Estimated by a model fitted to DFT

* C [Fd-3m], P on C's site next to Ti on C's site: ML-estimated HSE06 (remark: shallow levels aren't counted) (0/+) level's depth below the conduction band minimum 1.74 eV